Estimates for ideal, clean interfaces

When Li(100) covered by TiRu(100) is calculated with estimated r2SCAN+rVV10, the W_sep is 2.56 J m-2. When Ag2SiS3(10-1) covered by ZrTe5(010) is calculated with estimated r2SCAN+rVV10 (remark: this method failed a lab check: work of separation), the W_sep is 0.23 J m-2.